Nb₂O₅ (001) (C2/c)/Si (100) (Fd3̄m), fit 2 by ML-r2SCAN+rVV10 with HSE06 band edges => valence offset (film less substrate) -3.25 eV
MgSe (100) (Fm3̄m)/RuAl₂ (101) (Fddd) by ML-r2SCAN+rVV10 with HSE06 band edges => valence offset (film less substrate) -2.22 eV
BaS (100) (Fm3̄m)/SiO₂ (101̄1) (P3₂21), fit 4 by ML-r2SCAN+rVV10 with HSE06 band edges => valence offset (film less substrate) 2.72 eV
RuP₂ (101) (Pnnm)/Ba₂HfS₄ (001) (I4/mmm) by ML-r2SCAN+rVV10 with HSE06 band edges => valence offset (film less substrate) 1.46 eV
PbF₄ (001) (I4/mmm)/CuAlTe₂ (110) (I4̄2d) by ML-r2SCAN+rVV10 with HSE06 band edges => valence offset (film less substrate) -3.39 eV
SrTiO₃ (100) (Pm3̄m)/FeSi (110) (P2₁3) by ML-r2SCAN+rVV10 with HSE06 band edges => valence offset (film less substrate) -2.25 eV
CdS (100) (F4̄3m)/BiOI (001) (P4/nmm) by ML-r2SCAN+rVV10 with HSE06 band edges => valence offset (film less substrate) 1.20 eV
Ba₃In₂O₆ (001) (I4/mmm)/InAs (110) (F4̄3m) by ML-r2SCAN+rVV10 with HSE06 band edges => valence offset (film less substrate) -1.56 eV
Al₂O₃ (011̄2) (R3̄c)/CrSi₂ (101̄0) (P6₂22) by ML-r2SCAN+rVV10 with HSE06 band edges => valence offset (film less substrate) -4.51 eV
SrCO₃ (100) (Pnma)/YOF (011̄2) (R3̄m), fit 2 by ML-r2SCAN+rVV10 with HSE06 band edges => valence offset (film less substrate) 0.28 eV
PdF₄ (010) (Fdd2)/CuAlSe₂ (103) (I4̄2d) by ML-r2SCAN+rVV10 with HSE06 band edges => valence offset (film less substrate) -1.53 eV
LiAlSi (100) (F4̄3m)/YF₃ (010) (Pnma) by ML-r2SCAN+rVV10 with HSE06 band edges => valence offset (film less substrate) 7.04 eV
Ba₃Nb₂O₈ (011̄2) (R3̄m)/PtS₂ (0001) (P3̄m1) by ML-r2SCAN+rVV10 with HSE06 band edges => valence offset (film less substrate) -1.26 eV
TaRuSb (110) (F4̄3m)/MgWO₄ (010) (P2/c) by ML-r2SCAN+rVV10 with HSE06 band edges => valence offset (film less substrate) 3.86 eV
Sb₂Se₃ (100) (Pnma)/LaAsTe (001) (Pnma) by ML-r2SCAN+rVV10 with HSE06 band edges => valence offset (film less substrate) -1.01 eV
F-43m GaAs(111)B on Pcca BiGaO3(001) by ML-r2SCAN+rVV10 with HSE06 band edges => valence offset (film less substrate) 2.33 eV